- a-Ge30Si12Sb19Te39 (at.%): ML-r²SCAN+rVV10 (remark: a learned potential made the glass) gravimetric density 5.3 g/cm³
- triclinic Ga7La3MgS19Sc2 (P-1, triclinic): ML-r2SCAN CBM effective mass 2.5 m₀
- amorphous Nb49Ti27Ta14Sr10 oxide: ML-r2SCAN (remark: a learned potential made the glass) static dielectric constant 24
- TiRu on GaN(10-10): ML-r²SCAN with HSE06 band edges (remark: this method failed a lab check) Schottky barrier Φn 0.6 eV